## YPdZn₄ (F-43m)
ML-DFT (r2SCAN) results
solar absorptance of an opaque sample: 41.8 %

## Zr₆Sc₈AlZn₁₈Au₂ (Pm)
ML-DFT (r2SCAN) results
solar absorptance of an opaque sample: 43.2 %

## Zn2GaIn9 (P4/mmm)
ML-DFT (r2SCAN) results
solar absorptance of an opaque sample: 9.0 %

## ordered Y₃SbTe₁.₅S₀.₅ (C2/m)
ML-r2SCAN+rVV10 results
solar absorptance of an opaque sample: 58.3 %

## FeCoRuGa (F-43m)
ML-DFT (r2SCAN) results
solar absorptance of an opaque sample: 42.3 %

## Ir₂RhSn (Cmcm)
ML-DFT (r2SCAN) results
solar absorptance of an opaque sample: 37.0 %

## Ca₅In₆Cu₂Pd (P2₁2₁2)
ML-r2SCAN+rVV10 results
solar absorptance of an opaque sample: 37.1 %

## HoAl₃ (R-3m)
ML-DFT (r2SCAN) results
solar absorptance of an opaque sample: 37.7 %

## Y₄IrTm₁₂ (Im-3m)
ML-DFT (r2SCAN) results
solar absorptance of an opaque sample: 42.8 %

## Ti₃Rh₂ (P4/mbm)
ML-DFT (r2SCAN) results
solar absorptance of an opaque sample: 40.7 %

## Ca3PtAlSn2 (Imm2)
ML-DFT (r2SCAN) results
solar absorptance of an opaque sample: 52.0 %

## Y₄BaTe₃ (Cmmm)
ML-r2SCAN+rVV10 results
solar absorptance of an opaque sample: 52.9 %

## ordered SrGa₁.₅In₀.₅ (R-3m)
ML-DFT (r2SCAN) results
solar absorptance of an opaque sample: 31.4 %

## Hf₂RuIr (P4/mmm)
ML-DFT (r2SCAN) results
solar absorptance of an opaque sample: 44.6 %

## ZnSc₄As₃ (P6₃/mmc)
ML-DFT (r2SCAN) results
solar absorptance of an opaque sample: 56.1 %

## Eu₂CdTl (Fm-3m)
ML-r2SCAN+rVV10 results
solar absorptance of an opaque sample: 39.8 %

## Pd6ZnSb (P4/mmm)
ML-DFT (r2SCAN) results
solar absorptance of an opaque sample: 36.3 %

## Ru2CuGa (I4/mmm)
ML-DFT (r2SCAN) results
solar absorptance of an opaque sample: 34.8 %

## Cr₃B₄ (Immm)
ML-DFT (r2SCAN) results
solar absorptance of an opaque sample: 42.7 %

## InAu₃As₈ (R-3)
ML-DFT (r2SCAN) results
solar absorptance of an opaque sample: 46.8 %

## Al₂Ga₆Ag₃Ge (P6₃/mmc)
ML-DFT (r2SCAN) results
solar absorptance of an opaque sample: 16.7 %

## BaZnPtSn₂ (I-4m2)
ML-DFT (r2SCAN) results
solar absorptance of an opaque sample: 44.7 %

## SrCuSn₃ (Pmn2₁)
ML-DFT (r2SCAN) results
solar absorptance of an opaque sample: 35.6 %

## Ti₂Pt₅As (Pbam)
ML-DFT (r2SCAN) results
solar absorptance of an opaque sample: 43.0 %

## BaZn₃CuSb₄ (Cmcm)
ML-r2SCAN+rVV10 results
solar absorptance of an opaque sample: 49.8 %

## VRu₂Pd (P4/mmm)
ML-DFT (r2SCAN) results
solar absorptance of an opaque sample: 27.3 %

## Ba₂CaSi₂Ag₁₂Ge (Cmmm)
ML-DFT (r2SCAN) results
solar absorptance of an opaque sample: 37.6 %

## SrMgPd₄Zn₂ (R-3m)
ML-DFT (r2SCAN) results
solar absorptance of an opaque sample: 31.7 %

## Mg₅Zr₂NbAu₂ (P4/mmm)
ML-DFT (r2SCAN) results
solar absorptance of an opaque sample: 38.5 %

## SrAu₆Al (P4/mmm)
ML-DFT (r2SCAN) results
solar absorptance of an opaque sample: 27.1 %

## PdAl6 (Cmcm)
ML-DFT (r2SCAN) results
solar absorptance of an opaque sample: 18.4 %

## YIn5P2 (Immm)
ML-DFT (r2SCAN) results
solar absorptance of an opaque sample: 34.4 %